These calculated values have been blurred a little, so none is exact.

The approximate r²SCAN+rVV10 with HSE06 band edges data give the conduction band offset ΔE_c (positive if lower in AgCuS) for P21/m ZrSe3(001) on Cmcm AgCuS(010) as about -0.62 eV.
Within approximate r²SCAN+rVV10 with HSE06 band edges, the conduction band offset ΔE_c (positive if lower in BAs) for cubic BAs(110) with a tetragonal AlInP2(112) [zincblende (110)] overlayer comes to 0.09 eV.
We report the approximate r²SCAN+rVV10 with HSE06 band edges conduction band offset ΔE_c (positive if lower in BeO) for hexagonal BeO(10-10) with a cubic Ge(100) overlayer as about -4.0 eV.
This section concerns P-4m2 AlInP2(100) [zincblende (110)] on P63mc ZnS(10-10) [4H polytype], whose conduction band offset ΔE_c (positive if lower in ZnS) in approximate r²SCAN+rVV10 with HSE06 band edges is -0.95 eV.
